# Values estimated by a neural network (not first-principles results)

formula & space group & functional & first (lowest) plasmon energy [eV] \\
\hline
Hf8C4OMo3 & I212121 & ML-DFT-r2SCAN & 19.4 \\